Surrogate-model predictions

Within ML-r²SCAN+rVV10, Fd-3m ScNi2(100) on P63/mmc NiAs(10-10) is found to have a work of separation of 3.57 J/m².
Within ML-r²SCAN+rVV10, Rh$_2$P(111) [Fm-3m] covered by RhSi(111) [P2$_1$3] is found to have a work of separation of 3.84 J/m².